However they are worded, all statements below give machine-learned estimates of the named method's results, not calculations or measurements. Some random noise has been added.

Checked the ML-hybrid DFT (HSE06) association energy (> 0 is attractive) for neutral defects for substitutional lanthanum neighboring substitutional hafnium in germanium and got about 2.3 eV.
Entry for nitrogen substituting for Si at the plane of contact between ScB$_{2}$ and Si (001) (remark: an idealized interface): ML-DFT (r2SCAN) interface segregation energy = -3.20 eV.
Note that the ML-DFT (r2SCAN) segregation energy per dopant atom for the tellurium-on-Si substitution sitting between the Pt$_{3}$In film and the Si (110) surface (remark: an idealized interface) is -2.1 eV.
With exchange and correlation described by ML-DFT (r2SCAN), the best-site segregation energy for interstitial fluorine at the interface between WSi$_{2}$ (MoSi2 type) and Ge (001) (remark: an idealized interface) is about -1.4 eV.
The ML-hybrid DFT (HSE06) value of the binding energy (positive if they attract) (between neutral defects) for the bismuth–nitrogen complex (Bi_As–N_As) in zincblende aluminum arsenide is about 0.59 eV.
Applied to a strontium dopant on a silicon site paired with a boron dopant on a germanium site (Sr(Si)–B(Ge)) in zinc-blende Si0.5Ge0.5 (alloy with ordered site occupancy), ML-hybrid DFT (HSE06) gives the binding energy Eb (> 0 is attractive) for neutral defects as 0.74 eV.
The binding energy (positive if they attract) (between neutral defects) obtained with ML-hybrid DFT (HSE06) for an aluminum atom occupying a germanium lattice site next to a sodium atom occupying a germanium lattice site in rutile germanium(IV) oxide is -0.7 eV.
Our ML-hybrid DFT (HSE06) estimate of the interstitial trapping energy for one cobalt atom in an interstitial position bound to a vacancy whose nearest neighbours include four Te in Si-I (remark: all defects neutral) is 1.1 eV.
ML-hybrid DFT (HSE06) predicts the binding energy E_b for neutral defects (positive if bound) for the vacancy-Li pair (VGe–LiSi) in zinc blende Si0.5Ge0.5 (ordered alloy structure) to be 1.8 eV.
Method: ML-hybrid DFT (HSE06); property: binding energy (positive = bound) for neutral pair from neutral constituents; structure: Ca-site Sb adjacent to F-site P in fluorite calcium difluoride; value: 4.66 eV.
Checked the ML-hybrid DFT (HSE06) complex binding energy for neutral defects (energy released on pairing) for the Co-Nb pair (Co_Si–Nb_i) in diamond cubic Si (#227) and got about 2.4 eV.
Evaluating the trapping energy (energy released when the neutral cluster binds one more neutral interstitial) for a vacancy whose nearest neighbours include three Se in diamond-cubic Ge (Fd-3m) after capturing an extra hafnium atom between lattice sites with ML-hybrid DFT (HSE06) gives 2.4 eV.
System: Sb on C's site next to interstitial Ti in 3C-SiC (F-43m); functional: ML-hybrid DFT (HSE06); association energy (neutral defects, energy released on pairing): 0.3 eV.
ML-DFT (r2SCAN) puts the dopant segregation energy for a single nitrogen interstitial in the interfacial region of GdSi$_{2}$ (ThSi2 type)/Si (001) (remark: an idealized interface) at about -3.01 eV.
